compound; space group; case; theory; remark; acceptor ionization energy (0/-) [eV]
LaCuOS; P4/nmm; N substitutional on S; ML-HSE06; further charges may be stable; 0.92
BiHfTaO6; Pna21; N on O's site; ML-r2SCAN with HSE06 band edges; further charges may be stable; 1.12
InAs; Pbca; C substitutional on As; ML-HSE06; further charges may be stable; 0.03
MgBeTe2; Cm; Be vacancy; ML-HSE06; further charges may be stable; 0.62
Au3ScO6; P-1; N substitutional on O; ML-HSE06; further charges may be stable; 2.10
HfS2; R3m; Hf-site vacancy; ML-r2SCAN+rVV10 with HSE06 band edges; further charges may be stable; 0.75
PdS; P4_2/m; P substitutional on S; ML-r2SCAN with HSE06 band edges; further charges may be stable; 0.62
ordered Ga0.2Al0.8P; Imm2; Mg substitutional on Ga; ML-r2SCAN with HSE06 band edges; further charges may be stable; 0.14